Surrogate-model predictions

## SiC [P63mc], vacancy-assisted Fe on C sites (with V_C) carrying total charge -2, 4H
ML-r2SCAN results
diffusion barrier: 4.12 eV

## Ag [Fm-3m], Au_Ag-V_Ag pair, fcc
ML-r2SCAN results
hopping barrier for long-range diffusion: 0.74 eV

## bixbyite Sc2O3, 0 state of W_int
ML-HSE06 results
diffusion barrier: 2.19 eV

## Ga2O3, Sr_Ga + V_Ga complex [-4], β-phase
surrogate r2SCAN results
migration energy: 2.39 eV